Task: estimate the ML-r²SCAN result for YPtMgIn₂ (I4̄m2, No. 119).
Answer: ε2 at 1.5 eV excluding the intraband (Drude) term 17.4